Estimates, from a fitted model

Each compound, then its ML-estimated refractive index
KBC2O6 is 1.53
Bi0.5Na0.5Ti0.23Zr0.77O3 is 2.24
K3Ti9Ga2B3O27 is 2.06
CaTiGe2O7 is 1.90
Rb2BH4ClO4 is 1.52
LiSr2Fe2N3 is 3.14
Pr2Te7Cl2O17 is 2.02
Zn2Si0.94Ge0.06H2O5 (Imm2) is 1.62
Ce0.75La0.25O1.9 (Fm-3m) is 2.31
Rb2MgBr4(H2O)2 is 1.61
In0.94Al0.06As is 3.49
CeFeS2O is 3.14
ZnSnMoP4 is 3.82
CsMgF3 is 1.45
K2CaCl4(H2O)2 is 1.55
GaClO (Pmmn) is 1.82